Values estimated by a neural network

AgLiZrS₃ in No. 63 was studied in ML-r2SCAN meta-GGA, where its predicted band gap equals 1.06 eV.

Al₃Cr deposited on a-HfO₂ was studied in ML-r2SCAN meta-GGA (remark: a learned potential made the glass; this method failed a lab check), where its EWF equals 3.45 eV.